Values estimated by a neural network for materials that may not exist (not first-principles results).

1. GaNi₅Fe₂ (I4̄m2): ML-DFT (r2SCAN) plasma frequency 5.34 eV
2. Y9InTe4P3Pt (R-3m): ML-r2SCAN+rVV10 plasma frequency 2.33 eV
3. Ca₂Cr₃Se₆ (C2/m): ML-DFT (r2SCAN) plasma frequency 1.39 eV
4. Pt₄Ru₂Sc₇La (P4/mmm): ML-DFT (r2SCAN) plasma frequency 3.88 eV
5. MnFe6Al5 (Cmmm): ML-DFT (r2SCAN) plasma frequency 2.39 eV
6. W₄As (Pmm2): ML-DFT (r2SCAN) plasma frequency 4.22 eV
7. PdCu2Zn3 (P4/mmm): ML-DFT (r2SCAN) plasma frequency 8.23 eV
8. ScCu3 (Pm-3m): ML-DFT (r2SCAN) plasma frequency 5.58 eV
9. Y12Ni5In (Immm): ML-DFT (r2SCAN) plasma frequency 1.59 eV
10. Al5Mo7N14 (C2221): ML-r2SCAN, from the Fermi surface mean plasma frequency 1.69 eV
11. Be₃GaPd₂Sc₂ (Cm): ML-DFT (r2SCAN) plasma frequency 3.89 eV
12. La₄Mg₁₃Ge₈Ir₃Pt₂ (Pm): ML-DFT (r2SCAN) plasma frequency 2.42 eV
13. Ni₅AgSc₄ (P4/mmm): ML-DFT (r2SCAN) plasma frequency 4.92 eV
14. RhHf₄Si₄ (C2/m): ML-DFT (r2SCAN) plasma frequency 3.03 eV
15. Pt₂Bi₇InLuBa₃ (P1): ML-DFT (r2SCAN) plasma frequency 2.73 eV
16. Sn₂RuAg₈ (I4/mmm): ML-DFT (r2SCAN) plasma frequency 4.70 eV
17. CaPtRh₃ (P1̄): ML-DFT (r2SCAN) plasma frequency 3.23 eV
18. Fe₂MnGe₃ (P2₁): ML-DFT (r2SCAN) plasma frequency 2.16 eV
19. ThV2Zn20 (Fd-3m): ML-DFT (r2SCAN) plasma frequency 2.66 eV
20. KNi(CS3)2 (Cm): ML-r2SCAN+U plasma frequency 0.93 eV
21. Ga₃Zn₃Sr₆N₂ (P2/m): ML-r2SCAN, from the Fermi surface mean plasma frequency 2.33 eV
22. CaRh4Al4 (P42/n): ML-DFT (r2SCAN) plasma frequency 3.51 eV
23. PtFe₃Mg₁₂Ca₉Ba₁₂ (Immm): ML-DFT (r2SCAN) plasma frequency 1.59 eV
24. La3Y3Ir2Pd2 (C2/m): ML-DFT (r2SCAN) plasma frequency 2.46 eV
25. Rh₃MnSb₄ (Cm): ML-r2SCAN+rVV10 plasma frequency 3.09 eV
26. Sc2GaIn3 (P3m1): ML-DFT (r2SCAN) plasma frequency 2.64 eV
27. Mn₃Ta (Fm3̄m): ML-DFT (r2SCAN) plasma frequency 3.90 eV
28. ZnNiGe (F4̄3m): ML-DFT (r2SCAN) plasma frequency 8.13 eV
29. SrAgSb2 (Pnma): ML-DFT (r2SCAN) plasma frequency 2.90 eV
30. InAl₃Nb₄Hf₂Y₆ (P6/mmm): ML-DFT (r2SCAN) plasma frequency 2.37 eV
31. Pd₁₂NbSc₃ (Im3̄m): ML-DFT (r2SCAN) plasma frequency 3.21 eV
32. BaPdRhGe2 (I-4m2): ML-DFT (r2SCAN) plasma frequency 4.03 eV